| formula | method | remark | mass density (ρ) [g/cm^3] |
|---|---|---|---|
| amorphous Sb48Ge18Te23Sn11 | ML-r2SCAN+rVV10 | a learned potential made the glass | 6.03 |
| a-La0.77Hf0.23O1.38N0.15 | ML-r2SCAN+rVV10 | a learned potential made the glass | 6.90 |
| a-(HfO2)0.671(Al2O3)0.22(ZrO2)0.073(TiO2)0.037 | ML-r2SCAN+rVV10 | a learned potential made the glass | 7.26 |
| a-SiO2–TiO2–HfO2 (75 mol% SiO2, 18 mol% TiO2, 7 mol% HfO2) | ML-r2SCAN+rVV10 | a learned potential made the glass | 2.80 |
| a-(TeO2)0.742(Nb2O5)0.138(Bi2O3)0.119 | ML-r2SCAN+rVV10 | a learned potential made the glass | 5.91 |
| amorphous Si61N39 oxynitride with 30% N | ML-r2SCAN+rVV10 | a learned potential made the glass | 3.07 |
| a-Ta0.73Si0.27O1.58N0.53 | ML-r2SCAN+rVV10 | a learned potential made the glass | 6.89 |
| a-SnO2–Ga2O3–In2O3 (59.2 mol% SnO2, 26.1 mol% Ga2O3, 14.8 mol% In2O3) | ML-r2SCAN+rVV10 | a learned potential made the glass | 6.27 |
| amorphous Sb oxynitride with 25% N | ML-r2SCAN+rVV10 | a learned potential made the glass | 5.76 |
| amorphous Ir76W14Al10 | ML-r2SCAN | a learned potential made the glass | 15.69 |
| Ni54Al31B15 metallic glass (at.%) | ML-r2SCAN | a learned potential made the glass | 6.36 |
| a-Si19Sb10Te18S53 (at.%) | ML-r2SCAN+rVV10 | a learned potential made the glass | 3.17 |